Estimates, from a fitted model

# ML-estimated Poisson's ratio; ML-estimated thermal expansion coefficient [10⁻⁶ K⁻¹]; ML-estimated Debye temperature [K]
PrAgSi: 0.26 12.3 300
CaH4SeO6 (C2/c): 0.33 20.6 355
Ti3Si0.3Ge0.7C2: 0.20 9.0 730
SrTi0.82Nb0.18O3: 0.26 10.1 514
SrSm2Bi2O7: 0.28 10.9 307
RhMn2: 0.26 12.7 384
K3H5P3N: 0.25 32.0 256
Ti2Hf3Mo2N3: 0.26 6.5 425